PoSn$_{10}$N$_{2}$H$_{8}$Cl$_{4}$ (P$\bar{1}$, triclinic) by ML-HSE06 => predicted band-gap energy 1.20 eV
Ni$_{8}$SiB$_{2}$ (C2/m, monoclinic), Ni_B–B_Ni double antisite, charge: 0 by ML-r2SCAN => antisite pair formation energy (nearby sites) 1.51 eV
C20F24N2O14Rb2 (P-1), (010) surface, from the bulk band edges by ML-HSE06 => valence band maximum below the vacuum level 7.83 eV
Sc$_{5}$GeSi$_{2}$ (I4mm, tetragonal) by ML-r2SCAN => shear modulus μ 53 GPa
Ca$_{4}$Bi$_{6}$S$_{13}$ (Amm2, orthorhombic), (010) surface plane by ML-r2SCAN+rVV10 => valence band maximum below the vacuum level 5.39 eV
LaAl0.75Sc0.25O3/SrZr0.75Ti0.25O3 on BaTiO3(001) by an ML model of a dielectric-dependent hybrid with spin–orbit coupling (remark: this method failed a lab check) => electron barrier from LaAl$_{0.75}$Sc$_{0.25}$O$_{3}$ into SrZr$_{0.75}$Ti$_{0.25}$O$_{3}$ -1.43 eV
R-3m RbNdSe2(10-14) on P42/mnm SnO2(101) by ML-r2SCAN+rVV10 with HSE06 band edges (remark: 4f levels left out) => hole barrier from RbNdSe$_{2}$ into SnO$_{2}$ 2.20 eV
Mn$_{2}$VBiO$_{6}$ (P2$_{1}$/c, monoclinic) by ML-r2SCAN+U and HSE06 => static dielectric constant κ 52.1